Surrogate-model predictions for materials that may not exist (not first-principles results):

ML-DFT (r2SCAN) run on MnNa3O2 [P42/mnm, tetragonal] finished: estimated energy gap = 1.04 eV
ML-DFT (r2SCAN) run on Zr [P63/mmc, hexagonal], dilute Zn dopant finished: solution energy relative to the elemental solute = -0.14 eV